Properties predicted by machine learning for real and hypothetical materials (not simulated directly)

With ML-r2SCAN+rVV10, we obtain for Co(0001) on WSi-terminated W$_5$Si$_3$(110) (W5Si3 structure) (remark: this method failed a lab check) a work of separation of 4.61 J/m².
With ML-r2SCAN+rVV10, we obtain for Rh(111) on MoSi-terminated Mo$_3$Si(001) (A15 structure) (remark: this method failed a lab check) a work of separation of 4.83 J/m².
With ML-r2SCAN+rVV10, we obtain for Ce(111) on Li$_2$SiO$_3$(100) (lithium metasilicate structure) (remark: this method failed a lab check) a work of separation of 0.70 J/m².
With ML-r2SCAN+rVV10, we obtain for Ba(110) on CaCO$_3$(10$\bar{1}$4) (calcite structure) (remark: this method failed a lab check) a work of separation of 0.60 J/m².